Within ML-r²SCAN+rVV10, KSnAsS5 (space group Pbam) is found to have a vibrational free energy (298 K) of -18 meV/atom.